A fitted model's guesses:

Task: estimate the ML-r2SCAN meta-GGA result for tetragonal BiGaO4 in I41md.
Answer: static dielectric constant 17.1

Q: What does ML-r2SCAN+U and HSE06 give for IrTiWO6 in P42nm?
A: The static dielectric constant is 33.8.

Q: What does ML-r2SCAN+U and HSE06 give for triclinic Ca4VF10 in P-1?
A: The static dielectric constant is 7.1.

Task: estimate the ML-PBEsol+U result for hexagonal Sc2Al4Cr3O15 in P63mc.
Answer: static dielectric constant 22.2

Task: estimate the ML-r2SCAN+U+rVV10 and HSE06 result for orthorhombic Li2NiBr4 in Cmmm.
Answer: static dielectric constant 8.5

Q: What does ML-r2SCAN meta-GGA give for rhombohedral TlIrS2 in R-3m?
A: The static dielectric constant is 24.6.

Q: What does ML-r2SCAN meta-GGA give for monoclinic AgSc5S8 in C2/m?
A: The static dielectric constant is 20.1.

Q: What does ML-r2SCANh give for triclinic Zr4SeBr2N4 in P-1?
A: The static dielectric constant is 16.4.

Task: estimate the ML-r2SCAN meta-GGA result for tetragonal Ga2MoO6 in P42/mnm.
Answer: static dielectric constant 49.7

Q: What does ML-r2SCAN meta-GGA give for monoclinic YCdO2Br in C2/m?
A: The static dielectric constant is 12.0.

Task: estimate the ML-r2SCANh result for rhombohedral ordered Sr3In0.5Ga0.5B3O9 in R-3.
Answer: static dielectric constant 9.9

Task: estimate the ML-r2SCAN+rVV10 result for cubic RbBiTe2 in Fd-3m.
Answer: static dielectric constant 43.1

Task: estimate the ML-r2SCAN meta-GGA result for Co3B3Cl2O14 in P21/c.
Answer: static dielectric constant 6.8

Q: What does ML-r2SCAN meta-GGA give for KRb3Sm4P8O24 in P-1?
A: The static dielectric constant is 8.1.

Task: estimate the ML-r2SCAN meta-GGA result for monoclinic Ba2ZnTeO6 in C2/m.
Answer: static dielectric constant 18.5

Q: What does ML-r2SCAN meta-GGA give for Ag2CdS2 in P21/c?
A: The static dielectric constant is 16.6.

Q: What does ML-r2SCAN+U and HSE06 give for cubic Ni3B7O13I in F-43c?
A: The static dielectric constant is 12.7.

Task: estimate the ML-r2SCAN meta-GGA result for C7H10N6O8S in P-1.
Answer: static dielectric constant 4.58

Q: What does ML-r2SCAN+U and HSE06 give for BaHoBiNiO6 in P1?
A: The static dielectric constant is 16.4.

Task: estimate the ML-r2SCAN and HSE06 result for rhombohedral Y9Zn3SbPt3O24 in R-3.
Answer: static dielectric constant 17.8

Q: What does ML-r2SCAN+U and HSE06 give for monoclinic Sr3CoV2O9 in P21/c?
A: The static dielectric constant is 18.5.

Task: estimate the ML-r2SCAN and HSE06 result for Sr2CdF6 in Cmce.
Answer: static dielectric constant 7.6

Task: estimate the ML-r2SCAN meta-GGA result for monoclinic Li2MnSiO4(O2) in P21/m.
Answer: static dielectric constant 16.5

Q: What does ML-r2SCAN and r2SCAN+rVV10 give for rhombohedral Sr3Pt4S11 in R-3m?
A: The static dielectric constant is 11.9.

Task: estimate the ML-r2SCAN meta-GGA result for orthorhombic SrY2O4 in Cmm2.
Answer: static dielectric constant 18.8

Q: What does ML-r2SCANh give for ZnAl2O4 in Fd-3m?
A: The static dielectric constant is 8.5.

Q: What does ML-r2SCAN+U and HSE06 give for NbV3FeO10 in P21212?
A: The static dielectric constant is 33.0.

Task: estimate the ML-r2SCAN meta-GGA result for C18H13N3 in P-1.
Answer: static dielectric constant 4.05

Q: What does ML-r2SCAN meta-GGA give for hexagonal SnGe5O12 in P-6m2?
A: The static dielectric constant is 11.6.

Task: estimate the ML-r2SCAN meta-GGA result for trigonal Ho2O2S in P-3m1.
Answer: static dielectric constant 12.9

Task: estimate the ML-r2SCAN+U and HSE06 result for trigonal CaY2F6 in P-31m.
Answer: static dielectric constant 8.9

Task: estimate the ML-r2SCAN+U, with HSE06's ε∞ result for Fe3VO4 in Pm-3m.
Answer: static dielectric constant 18.4